Pb$_{2}$S$_{5}$ (C2); ML-r²SCAN + spin-orbit coupling; r2SCAN gap with SOC: 0.79 eV
Mn16As7PH4Br4 (P-4m2); ML-r²SCAN + spin-orbit coupling; r2SCAN gap with SOC: 0.72 eV
NbO(VO4) (Pna21); ML-r²SCAN + spin-orbit coupling; r2SCAN gap with SOC: 2.31 eV
Mo$_{2}$AlNaO$_{8}$ (C2/c); ML-r²SCAN + spin-orbit coupling; r2SCAN gap with SOC: 4.31 eV
LaKO$_{3}$ (R$\bar{3}$); ML-r²SCAN + spin-orbit coupling; r2SCAN gap with SOC: 3.61 eV
C$_{24}$H$_{26}$Hf$_{4}$ (P$\bar{1}$); ML-r²SCAN + spin-orbit coupling; r2SCAN gap with SOC: 2.24 eV
Mg3V2Se8 (C2); ML-r²SCAN + spin-orbit coupling; r2SCAN gap with SOC: 0.53 eV
LiRbH$_{2}$ (R$\bar{3}$m); ML-r²SCAN + spin-orbit coupling; r2SCAN gap with SOC: 3.45 eV
AgAs$_{15}$ (P$\bar{1}$); ML-r²SCAN + spin-orbit coupling; r2SCAN gap with SOC: 0.69 eV
Lu2Br5Cl (Pm); ML-r²SCAN + spin-orbit coupling; r2SCAN gap with SOC: 4.19 eV
PbTl$_{4}$O$_{4}$ (P$\bar{1}$); ML-r²SCAN + spin-orbit coupling; r2SCAN gap with SOC: 1.51 eV
UKO$_{3}$Br (P2$_{1}$/m); ML-r²SCAN + spin-orbit coupling; r2SCAN gap with SOC: 1.65 eV
TiSnSe6 (C2/m); ML-r²SCAN + spin-orbit coupling; r2SCAN gap with SOC: 0.29 eV
ScDySe$_{3}$ (Imm2); ML-r²SCAN + spin-orbit coupling (remark: 4f levels left out); r2SCAN gap with SOC: 0.88 eV
PbCa$_{4}$S$_{5}$ (I4/mmm); ML-r²SCAN + spin-orbit coupling; r2SCAN gap with SOC: 1.08 eV
AlAcBaS$_{4}$ (P2$_{1}$/m); ML-r²SCAN + spin-orbit coupling; r2SCAN gap with SOC: 2.50 eV
Cu$_{2}$P$_{2}$O$_{7}$ (P2$_{1}$/c); ML-r²SCAN + spin-orbit coupling; r2SCAN gap with SOC: 1.56 eV
SrHfSnS5 (C2/m); ML-r²SCAN + spin-orbit coupling; r2SCAN gap with SOC: 0.96 eV
Sc3AuO6 (P-1); ML-r²SCAN + spin-orbit coupling; r2SCAN gap with SOC: 2.29 eV
KF (Cmcm); ML-r²SCAN + spin-orbit coupling; r2SCAN gap with SOC: 6.94 eV
K3Bi3ZrS8 (R-3m); ML-r²SCAN + spin-orbit coupling; r2SCAN gap with SOC: 1.64 eV
BaTl$_{2}$Cl$_{8}$ (C2/m); ML-r²SCAN + spin-orbit coupling; r2SCAN gap with SOC: 2.35 eV
InCdCsCl$_{6}$ (P312); ML-r²SCAN + spin-orbit coupling; r2SCAN gap with SOC: 4.28 eV
H$_{9}$C$_{10}$ClO$_{5}$ (P$\bar{1}$); ML-r²SCAN + spin-orbit coupling; r2SCAN gap with SOC: 2.46 eV